Rough figures, taken from calculations and perturbed at random

With approximate DFT-HSE06, we obtain for C on Si's site next to Ga on Si's site in α-quartz SiO2 in P3221 (remark: the host may rearrange around C_Si–Ga_Si(+1)) a (+1/0) defect level below the bottom of the conduction band of 7.36 eV.
Calculations on the yttrium-vacancy pair (Y<sub>La</sub>–v<sub>O</sub>) in hexagonal lanthana in P-3m1 with approximate DFT-HSE06 yield an E<sub>b</sub> (positive means attraction) for neutral pair from neutral constituents of 0.41 eV.
Calculations on Ge on Si's site next to interstitial Si in diamond cubic Si in Fd-3m with approximate DFT-HSE06 yield a (0/-1) defect level above the top of the valence band of 1.29 eV.
With approximate DFT-HSE06, we obtain for the aluminum-hafnium pair (Al<sub>Ga</sub>–Hf<sub>Ga</sub>) in β-gallium(III) oxide an E<sub>b</sub> (positive means attraction) for Fermi level at the conduction band minimum of 0.25 eV.
With approximate DFT-r2SCAN, we obtain for F<sub>i</sub> diffusion in zircon-type ZrSiO<sub>4</sub> in I4<sub>1</sub>/amd (charge state -1) a barrier to migration in the [0 0 1] direction of 0.37 eV.
Calculations on the phosphorus-titanium pair (P<sub>Si</sub>–Ti<sub>Hf</sub>) in hafnon (hafnium silicate) with approximate DFT-HSE06 yield an E<sub>b</sub> (positive means attraction) for P<sub>Si</sub><sup>+1</sup> + Ti<sub>Hf</sub><sup>-1</sup> → (P<sub>Si</sub>–Ti<sub>Hf</sub>)<sup>0</sup> of 0.93 eV.
Calculations on Lu on Hf's site next to Y on Hf's site in monoclinic HfO2 in P21/c with approximate DFT-HSE06 yield an E<sub>b</sub> (positive means attraction) for Fermi level at the conduction band minimum of -0.13 eV.
With approximate DFT-HSE06, we obtain for the hydrogen-hydrogen pair (H<sub>i</sub>–H<sub>i</sub>) in magnesium oxide an E<sub>b</sub> (positive means attraction) for Fermi level in the middle of the gap of -0.69 eV.
With approximate DFT-HSE06, we obtain for the aluminum-boron pair (Al<sub>Si</sub>–B<sub>Si</sub>) in β-silicon nitride in P6<sub>3</sub>/m (remark: the host may rearrange around Al_Si–B_Si(+1)) an E<sub>b</sub> (positive means attraction) for Al<sub>Si</sub><sup>0</sup> + B<sub>Si</sub><sup>0</sup> + h⁺ → (Al<sub>Si</sub>–B<sub>Si</sub>)<sup>+1</sup> of 1.34 eV.
Calculations on the carbon-nitrogen pair (C<sub>O</sub>–N<sub>O</sub>) in baddeleyite (zirconium dioxide) with approximate DFT-HSE06 (remark: a level of C_O–N_O may be missing) yield an E<sub>b</sub> (positive means attraction) for neutral pair from neutral constituents of 3.83 eV.
Calculations on Hf on In's site next to Si on Ga's site in InGaZnO4 in P2/m (an ordered alloy) with approximate DFT-HSE06 yield an E<sub>b</sub> (positive means attraction) for Fermi level at the valence band maximum of -0.17 eV.
Calculations on Ti<sub>i</sub> diffusion in gallium nitride (charge state +2, unpaired electrons: 2) with approximate DFT-r2SCAN (remark: If the spin changes on the way, to 0 unpaired electrons, the barrier in r2SCAN could be as low as 1.26 eV; If the spin changes on the way, to 0 unpaired electrons, the barrier in HSE06 could be as low as 1.52 eV) yield a migration energy for two-dimensional diffusion in the (0 0 1) plane of 2.17 eV.
With approximate DFT-HSE06, we obtain for a boron-vacancy complex (B<sub>C</sub>–v<sub>C</sub>) in carbon in Fd-3m an E<sub>b</sub> (positive means attraction) for neutral pair from neutral constituents of 3.3 eV.
Calculations on interstitial N next to interstitial O in 4H-SiC in P63mc with approximate DFT-HSE06 (remark: N_i–O_i can rearrange into a lower defect; the host may rearrange around N_i–O_i(+1); N_i can rearrange into a lower defect) yield an E<sub>b</sub> (positive means attraction) for N<sub>i</sub><sup>+1</sup> + O<sub>i</sub><sup>0</sup> → (N<sub>i</sub>–O<sub>i</sub>)<sup>+1</sup> of 1.73 eV.
Calculations on the aluminum-vacancy pair (Al<sub>Ge</sub>–v<sub>O</sub>) in argutite (germania) with approximate DFT-HSE06 yield an E<sub>b</sub> (positive means attraction) for neutral pair from neutral constituents of 2.17 eV.
Calculations on Si on Y's site next to a vacancy of O in cubic Y2O3 in Ia-3 with approximate DFT-HSE06 yield an E<sub>b</sub> (positive means attraction) for Si<sub>Y</sub><sup>+1</sup> + v<sub>O</sub><sup>+1</sup> → (Si<sub>Y</sub>–v<sub>O</sub>)<sup>+2</sup> of 0.29 eV.
With approximate DFT-HSE06, we obtain for the nitrogen-nitrogen pair (N<sub>Se</sub>–N<sub>Se</sub>) in 2H-tungsten diselenide (remark: N_Se–N_Se(-2) has its parts in two layers) an E<sub>b</sub> (positive means attraction) for Fermi level at the conduction band minimum of 0.27 eV.
With approximate DFT-HSE06, we obtain for the oxygen-tungsten pair (O<sub>S</sub>–W<sub>Mo</sub>) in 2H-molybdenum disulphide an E<sub>b</sub> (positive means attraction) for neutral pair from neutral constituents of 0.19 eV.
With approximate DFT-HSE06, we obtain for the phosphorus-tin pair (P<sub>Si</sub>–Sn<sub>Ge</sub>) in zinc-blende Si<sub>0.5</sub>Ge<sub>0.5</sub> in F-43m (an ordered alloy) (remark: P_Si–Sn_Ge(+1) can rearrange into a lower defect; P_Si(+1) can rearrange into a lower defect; Sn_Ge(0) can rearrange into a lower defect) an E<sub>b</sub> (positive means attraction) for neutral pair from neutral constituents of 0.68 eV.
With approximate DFT-HSE06, we obtain for Ca on Al's site next to Si on Al's site in wurtzite AlN in P63mc an E<sub>b</sub> (positive means attraction) for Fermi level at the valence band maximum of -0.25 eV.
With approximate DFT-r2SCAN, we obtain for La<sub>i</sub> diffusion in zinc-blende ZnS in F-43m (charge state +3) a 3D migration energy barrier E<sub>m</sub> of 0.94 eV.
With approximate DFT-HSE06, we obtain for Be on Ga's site next to Zn on Ga's site in zinc-blende GaSb in F-43m an E<sub>b</sub> (positive means attraction) for neutral pair from neutral constituents of -0.13 eV.
Calculations on Ga on As's site next to Sn on Ga's site in zinc-blende GaAs in F-43m with approximate DFT-HSE06 (remark: Ga_As–Sn_Ga(+1) can rearrange into a lower defect) yield an E<sub>b</sub> (positive means attraction) for Fermi level at the valence band maximum of 0.45 eV.
Calculations on H<sub>i</sub> diffusion in rhombohedral yttrium oxyfluoride in R-3m (charge state +1) with approximate DFT-HSE06 yield a migration energy for two-dimensional diffusion in the (0 0 1) plane of 0.55 eV.
Calculations on Al on B's site next to a vacancy of B in h-BN in P63/mmc with approximate DFT-HSE06 (remark: Al_B–v_B(-2) has rearranged away from the named sites; Al_B–v_B(-3) has rearranged away from the named sites; Al_B–v_B(-3) may not be converged) yield a (-2/-3) defect level above the top of the valence band of 4.43 eV.
Calculations on migration of the Fe<sub>Al</sub>–v<sub>Al</sub> pair in θ-aluminum oxide in C2/m (charge state -3, unpaired electrons: 5) with approximate DFT-r2SCAN yield a barrier to migration in the [0 1 0] direction of 2.57 eV.
Calculations on the aluminum-aluminum pair (Al<sub>Zn</sub>–Al<sub>Zn</sub>) in zinc oxide with approximate DFT-HSE06 yield an E<sub>b</sub> (positive means attraction) for Al<sub>Zn</sub><sup>+1</sup> + Al<sub>Zn</sub><sup>+1</sup> → (Al<sub>Zn</sub>–Al<sub>Zn</sub>)<sup>+2</sup> of -0.81 eV.
With approximate DFT-HSE06, we obtain for the carbon-germanium pair (C<sub>O</sub>–Ge<sub>In</sub>) in bixbyite indium(III) oxide in Ia-3 an E<sub>b</sub> (positive means attraction) for Fermi level at the conduction band minimum of 1.12 eV.
Calculations on the carbon-yttrium pair (C<sub>O</sub>–Y<sub>Zr</sub>) in ordered Hf<sub>0.5</sub>Zr<sub>0.5</sub>O<sub>2</sub> in Pc (an ordered alloy) with approximate DFT-HSE06 yield a (-1/-2) defect level above the top of the valence band of 3.06 eV.
Calculations on migration of the Pt<sub>Ti</sub>–v<sub>Ti</sub> pair in titanium nitride with approximate DFT-r2SCAN yield a 3D migration energy barrier E<sub>m</sub> of 4.02 eV.